Estimated by a model fitted to DFT

According to estimated r²SCAN, vacancy-assisted diffusion of substitutional sodium on tantalum sites in bcc Ta in No. 229 has a migration barrier of 1.05 eV.
At the estimated r²SCAN level, Cd migration by the interstitial mechanism in HfSiO4 in I41/amd (zircon-type, charge +2) shows a migration barrier of 0.14 eV.